Estimates for ideal, clean interfaces

Compound & Functional & Remark & Work of separation [J/m²] \\
\hline
PdCoO2(01-12)/hexagonal NbN(10-11) interface & ML-estimated r2SCAN+rVV10 & - & 3.5 \\
Ba(110) on top of HfC(110) & ML-estimated r2SCAN+rVV10 & this method has passed no lab check, and failed one on pairs that react & 2.3 \\
Bi(0001)/Na3Sb(10-10) interface & ML-estimated r2SCAN+rVV10 & this method failed a lab check: work of separation & 0.3 \\
CuBSe2(101)/Sr2Sn(100) interface & ML-estimated r2SCAN+rVV10 & - & 1.5 \\
BaSnF6(11-20)/Tm2O2S(0001) interface & ML-estimated r2SCAN+rVV10 & - & 0.8 \\
NbTe4(110)/KAuO2(011) interface & ML-estimated r2SCAN+rVV10 & this method failed a lab check: work of separation & 0.3 \\
Ce(001) on BaO-ended BaSnO3(001) (cubic perovskite structure) & ML-estimated r2SCAN+rVV10 & this method failed a lab check: a work of adhesion's change between two substrates & 1.2 \\
TiAl(110)/HgF2(110) interface & ML-estimated r2SCAN+rVV10 & this method failed a lab check: work of separation & 4 \\